Surrogate-model predictions

We ran ML-predicted HSE06 on a W_Hf substitution beside a Na_Hf substitution in monoclinic HfO2 (P21/c) (remark: shallow levels aren't counted) and found that its E(-2/-3) − E_VBM is 4.28 eV.